Estimates from a network trained on simulations for materials that may not exist (not calculations).

TiZn3/SiGe(110) Schottky contact / ML-r²SCAN / interface energy: 0.61 J/m²
HfAl3 on AlGaAs2(001) / ML-r²SCAN / interface energy: 0.93 J/m²
CoGa3/Si(110) Schottky contact / ML-r²SCAN / interface energy: 0.83 J/m²
CuGa2/Si(111) Schottky contact, with Te segregated at the interface / ML-r²SCAN / interface energy: 0.77 J/m²
MoRh3/Ga2AsSb(110) Schottky contact / ML-r²SCAN / interface energy: 0.40 J/m²
ScAg on AlGaAs2(001) / ML-r²SCAN / interface energy: -0.72 J/m²
TiSb2/GaN(10-10) Schottky contact / ML-r²SCAN / interface energy: 0.74 J/m²
LaSi2 on ZnTe(001) / ML-r²SCAN / interface energy: -0.53 J/m²
VNi2 on c-BN(110) / ML-r²SCAN / interface energy: 3.73 J/m²
Fe/β-Ga2O3(100) Schottky contact / ML-r²SCAN / interface energy: 3.57 J/m²
ZrRh3/Si(110) Schottky contact / ML-r²SCAN / interface energy: -1.24 J/m²
TiCr2/O-terminated diamond(110) Schottky contact / ML-r²SCAN / interface energy: -3.63 J/m²
HfSi2/GaN(10-10) Schottky contact / ML-r²SCAN / interface energy: 0.62 J/m²
LaH2/CdZnTe2(001) Schottky contact / ML-r²SCAN / interface energy: -1.07 J/m²
CuAl2 on GaN(10-10) / ML-r²SCAN / interface energy: -0.04 J/m²
W/CdZnTe2(110) Schottky contact / ML-r²SCAN / interface energy: 2.11 J/m²
HfRh3 on GaN(0001) / ML-r²SCAN / interface energy: 1.37 J/m²
Ni3B on diamond(110) / ML-r²SCAN / interface energy: 4.01 J/m²
ScH2/AlGaSb2(001) Schottky contact / ML-r²SCAN / interface energy: 0.51 J/m²
NbGe2/Ga2AsP(001) Schottky contact / ML-r²SCAN / interface energy: 1.14 J/m²
ZrBi on AlGaN2(000-1) / ML-r²SCAN / interface energy: 0.48 J/m²
Pd2B on GaSb(001) / ML-r²SCAN / interface energy: 0.22 J/m²
Pd3B on ZnTe(001) / ML-r²SCAN / interface energy: 0.63 J/m²
TiAl/InP(100) Schottky contact / ML-r²SCAN / interface energy: -0.03 J/m²
PtGe/AlGaAs2(110) Schottky contact / ML-r²SCAN / interface energy: 0.64 J/m²
RhO2 on AlGaN2(10-10) / ML-r²SCAN / interface energy: -0.96 J/m²
Pt7Cu/GaP(100) Schottky contact / ML-r²SCAN / interface energy: -0.26 J/m²
LaCu2/CdZnTe2(110) Schottky contact / ML-r²SCAN / interface energy: -1.06 J/m²
Ru/AlAs(110) Schottky contact / ML-r²SCAN / interface energy: 1.39 J/m²
YC2/Si(110) Schottky contact / ML-r²SCAN / interface energy: 0.26 J/m²
V3Si/ZnSe(110) Schottky contact / ML-r²SCAN / interface energy: 1.06 J/m²
Nb3Rh/β-Ga2O3(-201) Schottky contact / ML-r²SCAN / interface energy: -0.83 J/m²